ML estimates for real and hypothetical materials (not first-principles results).

crystal  space group  method  r²SCAN energy gap with spin-orbit interaction [eV]
ScSbSe3  C2/c  ML-r2SCAN+SOC  0.99
Rb2SrP2O7  P42/mnm  ML-r2SCAN+SOC  5.24
ZnCdGe9H10  P-3m1  ML-r2SCAN+SOC  0.85
CdTa2O6  C2/m  ML-r2SCAN+SOC  4.03